Estimates, from a fitted model

# ML-estimated band gap [eV]
HgSe2Sr | 1.62
BTe2Ag | 2.11
Co1 K1 O8 S2 | 2.86
Cu<sub>2</sub>MnSn<sub>0.35</sub>Si<sub>0.65</sub>S<sub>4</sub> | 2.16
InAlS3 | 2.85
Y<sub>0.94</sub>Lu<sub>0.06</sub>H<sub>1.6</sub>O<sub>0.7</sub> | 2.75
Ge1 P2 S6 | 2.78
Cu2MoSe4 | 1.34
CsGe0.4Si0.6B3O7 (space group Pna21) | 6.24
ScOF4 | 3.06
Ce2 H16 Mg4 Pd2 Pr1 | 1.35
Ga<sub>0.42</sub>Sb<sub>1.58</sub>S<sub>0.15</sub> | 0.60
Na2Bi3PO8 | 3.17
K2WSe4 | 1.94
I3 Rb1 | 1.69
orthorhombic BaCd<sub>0.05</sub>Hg<sub>0.95</sub>S<sub>2</sub> (space group Pmc2<sub>1</sub>, orthorhombic) | 1.96